# Surrogate-model predictions for real and hypothetical materials (not calculations)

Compound, Space group, Functional, Sound velocity vT (shear mode) [km/s]
Ac3BTe4, No. 225, ML-r²SCAN+rVV10, 1.8
Au3Ni, P63/mmc, ML-r²SCAN, 1.3
YbCuGe3, No. 68, ML-r²SCAN, 2.4
La3AgGa2, No. 65, ML-r²SCAN, 1.8
CuSi2Ir4W4Au, No. 97, ML-r²SCAN, 2.7
InW2Te4, No. 10, ML-r²SCAN+rVV10, 1.6
Ag2CdSnS4, No. 33, ML-r²SCAN, 1.6
SrZn6CdSe4S4, No. 121, ML-r²SCAN, 2.1
Ba3ZnSb2O9, No. 164, ML-r²SCAN, 3.3
Y6Zn5In, Immm, ML-r²SCAN, 2.6
Na8Ga2Sb, No. 12, ML-r²SCAN, 1.8
Sm3RuAl3Sc2, No. 189, ML-r²SCAN, 2.5
Pt9AgMo2, P4/mmm, ML-r²SCAN, 2.2
Zn3GaFe4Co2Pt6, R3m, ML-r²SCAN, 2.1
BaCaGa4O8, Imm2, ML-r²SCAN, 3.0
Zr2Pd2AgCoIn2, No. 115, ML-r²SCAN, 2.2
V2In3Pt4, No. 12, ML-r²SCAN, 2.0
Zr5MoRu4, P4/mmm, ML-r²SCAN, 3.0
Ca3Mg6Si4TeO20, No. 12, ML-r²SCAN, 4.3
NiZn2Ti3(PO4)6, No. 146, ML-r²SCAN+U, 4.0
NbCoB, No. 129, ML-r²SCAN+rVV10, 4.4
LaFe5Sn2, No. 139, ML-r²SCAN, 2.1
Sr2MgTi7, P-4m2, ML-r²SCAN, 2.7
Y5SiSe4, I4/m, ML-r²SCAN, 3.0
Y6NiI10, No. 2, ML-r²SCAN+rVV10, 1.7
GaAgH12C6Se2N4, P-1, ML-r²SCAN+rVV10, 1.5
FrCoF4, No. 2, ML-r²SCAN+U, 1.6
LaHfPt, No. 129, ML-r²SCAN, 1.5
Hf4AuN2Te, No. 187, ML-r²SCAN, 2.5
LaNiPrAl5, Imm2, ML-r²SCAN, 3.3
ZnPt5In4, P2/m, ML-r²SCAN, 1.8
ZnMn3Sb8S16, No. 160, ML-r²SCAN, 2.1